According to ML-DFT (r2SCAN), CsPO2F2 (C2/m) (remark: without LO-TO splitting) has a highest zone-center phonon frequency of 1236 cm⁻¹.